- amorphous Co39Si28H33 (density 2.651 g/cm³): ML-r2SCAN+rVV10 (remark: a learned potential made the glass) energy of formation from the elements 0.08 eV atom⁻¹
- amorphous Ge16Se70Te14: ML-r2SCAN+rVV10 (remark: a learned potential made the glass) energy of formation from the elements -0.05 eV atom⁻¹
- amorphous Sn55Zn30Mo8W7 oxide: ML-r2SCAN+rVV10 (remark: a learned potential made the glass) energy of formation from the elements -1.81 eV atom⁻¹
- amorphous B74C23H3 (density 2.360 g/cm³): ML-r2SCAN+rVV10 (remark: a learned potential made the glass) energy of formation from the elements 0.27 eV atom⁻¹
- amorphous Ge25Sb11Si11Te53: ML-r2SCAN+rVV10 (remark: a learned potential made the glass) energy of formation from the elements 0.05 eV atom⁻¹
- amorphous Hf52Al39Zr9 oxynitride with 27% N: ML-r2SCAN+rVV10 (remark: a learned potential made the glass) energy of formation from the elements -2.96 eV atom⁻¹
- amorphous B18C66H16 (density 2.742 g/cm³): ML-r2SCAN+rVV10 (remark: a learned potential made the glass) energy of formation from the elements 0.45 eV atom⁻¹
- amorphous 60.5Al2O3·14.9Ta2O5·24.6WO3: ML-r2SCAN+rVV10 (remark: a learned potential made the glass) energy of formation from the elements -2.98 eV atom⁻¹
- amorphous In21As17Se62: ML-r2SCAN+rVV10 (remark: a learned potential made the glass) energy of formation from the elements -0.32 eV atom⁻¹
- amorphous Si52B28P20 oxide: ML-r2SCAN+rVV10 (remark: a learned potential made the glass) energy of formation from the elements -2.70 eV atom⁻¹
- amorphous 60ZrO2·40HfO2: ML-r2SCAN+rVV10 (remark: a learned potential made the glass) energy of formation from the elements -3.69 eV atom⁻¹
- amorphous Sb9Ge3Te83S5: ML-r2SCAN+rVV10 (remark: a learned potential made the glass) energy of formation from the elements 0.08 eV atom⁻¹
- amorphous Zr0.71Hf0.29O1.687N0.209: ML-r2SCAN+rVV10 (remark: a learned potential made the glass) energy of formation from the elements -3.44 eV atom⁻¹
- amorphous Hf0.93Al0.07O1.13N0.557: ML-r2SCAN+rVV10 (remark: a learned potential made the glass) energy of formation from the elements -3.00 eV atom⁻¹
- amorphous 78.1Al2O3·12.4Ta2O5·9.5ZrO2: ML-r2SCAN+rVV10 (remark: a learned potential made the glass) energy of formation from the elements -3.22 eV atom⁻¹
- amorphous Ti18Sb25S57: ML-r2SCAN+rVV10 (remark: a learned potential made the glass) energy of formation from the elements -0.62 eV atom⁻¹
- amorphous Ca0.66Zr0.26Si0.08O1.223N0.078: ML-r2SCAN+rVV10 (remark: a learned potential made the glass) energy of formation from the elements -3.22 eV atom⁻¹
- amorphous Fe78Co6B7P9: ML-r²SCAN (remark: a learned potential made the glass) energy of formation from the elements -0.01 eV atom⁻¹
- amorphous Hf44Zr34La22 oxide: ML-r2SCAN+rVV10 (remark: a learned potential made the glass) energy of formation from the elements -3.74 eV atom⁻¹
- amorphous Al61Fe39 oxide: ML-r2SCAN+rVV10 (remark: a learned potential made the glass) energy of formation from the elements -2.82 eV atom⁻¹
- amorphous Hf62Al29Zr9 oxide: ML-r2SCAN+rVV10 (remark: a learned potential made the glass) energy of formation from the elements -3.59 eV atom⁻¹
- amorphous 73ZnO·12.4Na2O·14.6GeO2: ML-r2SCAN+rVV10 (remark: a learned potential made the glass) energy of formation from the elements -1.65 eV atom⁻¹
- amorphous Ti62Ca38: ML-r²SCAN (remark: a learned potential made the glass) energy of formation from the elements 0.27 eV atom⁻¹
- amorphous Hf0.64Y0.24Mg0.12O0.465N0.863: ML-r2SCAN+rVV10 (remark: a learned potential made the glass) energy of formation from the elements -2.35 eV atom⁻¹